# Neural-network predictions for real and hypothetical materials (not simulated directly)

We ran ML-r²SCAN+U shifted to the HSE06 gap on Co3B7O13Cl (space group F222) and found that its onset of direct absorption at 1 per μm is 5.0 eV.
When YSb on Si(110) is calculated with ML-r²SCAN with HSE06 band edges (remark: this method failed a lab check), the hole barrier is 0.6 eV.
We ran ML-r²SCAN on MgSc2O4 (space group Pnma) (at 300 K) and found that its frequency below which heat is carried (50%) is 106 cm-1.
We ran ML-r²SCAN + SOC on MoGa7ZnAg7Te4S12 (space group P1) and found that its r2SCAN gap with the coupling is 0.5 eV.
We ran ML-r²SCAN on wurtz-stannite MgCu2SiS4 (T = 300 K) and found that its median free path (heat carriers) is 128 nm.
We ran ML-r²SCAN on double perovskite OsNd2LiO6 (remark: 4f moments left out) and found that its lead of parallel spins over the best other order is -23 meV per magnetic atom.
We ran ML-r²SCAN+rVV10 on C4H4CdN10 (space group Pbcn) and found that its electron mass (along c) is 4 m_e.
When Co3Al3Y2B8O24 (space group R32) is calculated with ML-r²SCAN, the largest thickness coupling k2 is 0.6 %.